Estimates, from a fitted model

# ML-estimated elastic constant C11 [GPa]; ML-estimated formation enthalpy [eV per atom]; ML-estimated bulk modulus [GPa]; ML-estimated melting point [kelvins]; ML-estimated Youngs modulus [GPa]
Dy2Tl2Si2Sb6S17 | 53 -0.75 30 991 40.6
Ba2SiPt4 | 132 -0.88 100 1632 85
potassium nickel bromide (KNiBr3) (space group P6_3/mmc) | 34.9 -1.25 19 914 22.4
Mn0.98Mg0.01Ca0.0097Ba0.0003CO3 (space group R-3c) | 222 -1.87 110 1304 116
LiY(Te2O5)2 | 74 -1.75 44 1111 64
F2 | 6.3 -0.22 4.0 78.0 8.9
molybdenum germanide (Mo7Ge) | 418 -0.08 260 2353 309
iron nitride (Fe23N6) | 256 -0.03 150 1280 98